Surrogate-model predictions

## Fd-3m HfMo2(110) on R-3c InF3(10-14)
surrogate r²SCAN+rVV10 results
remark: this method failed a lab check: work of separation
work of interfacial separation: 3.25 J m⁻²

## NbFeSb(100) (F-43m) on GaAs(110) (F-43m)
surrogate r²SCAN+rVV10 results
work of interfacial separation: 1.6 J m⁻²

## Fm-3m PmPo(100) on P21/c Ag2SiS3(001)
surrogate r²SCAN+rVV10 results
remark: this method failed a lab check: work of separation
work of interfacial separation: 1.2 J m⁻²

## P4/nmm ZrSiS(001) on Fm-3m Pt(100)
surrogate r²SCAN+rVV10 results
work of interfacial separation: 2.14 J m⁻²